Machine-learning estimates for known or invented materials (not calculations):

ML-hybrid DFT (HSE06) run on AgIn2AsS2 (1110) (I-4m2, #119), from the bulk band edges finished: ionization energy = 5.7 eV
ML-r2SCAN with HSE06 band edges run on Nb2Ni3SeS7 (P21, #4), antisite Ni on the Nb sublattice, under the most favorable growth conditions for the defect (remark: further charges may be stable) finished: formation energy with Fermi level in mid gap = 1.8 eV
an ML model of a learned potential run on glassy Sb16Se82Si2 finished: density = 4.6 g/cm³
ML-DFT (r2SCAN) run on BeCdBi2Te5 (I-42m) finished: mean lattice thermal conductivity with one isotope of each element at 300 K by the Boltzmann equation in r2SCAN = 0.9 W/(m K)
ML-DFT (r2SCAN) run on Pb4PdS4 (R3m, #160) finished: predicted band gap = 0.0 eV
ML-r2SCAN+rVV10 run on ZrW2(100) on Ga2AsP(100) [zincblende (110)] (remark: this method failed a lab check) finished: work of separation = 3.5 J/m²
an ML model of a dielectric-dependent hybrid+SOC run on β-(Al0.75In0.25)2O3/β-(Al0.25Ga0.75)2O3, pseudomorphic on β-Al0.75In0.25GaO3(−201) (remark: this method failed a lab check) finished: hole barrier from the first layer into the second = 0.0 eV
ML-DFT (r2SCAN) run on Mg3ZnTa3Ge2 (P-62m, #189) finished: plasma frequency = 2.7 eV
ML-DFT (r2SCAN) run on Hf5MnSn3 (10-10) (P63/mcm, #193) finished: surface energy = 1.3 J/m²
ML-r2SCAN+U and HSE06 run on Tl4Fe3Hg2Te3O18 (P1, #1) finished: static dielectric constant = 26
ML-hybrid DFT (HSE06) run on Lu4U2SiO14 (P2221) finished: electronic permittivity = 3.9
ML-DFT (r2SCAN) run on Ir3Al on amorphous HfO2 with 4.5 O/nm² between them (remark: a learned potential made the glass; this method failed a lab check) finished: effective work function = 4.9 eV